crystal	theory	remark	WF_eff [eV]
a-HfO2 covered by Nb3Fe	ML-r²SCAN	a learned potential made the glass; this method failed a lab check	3.74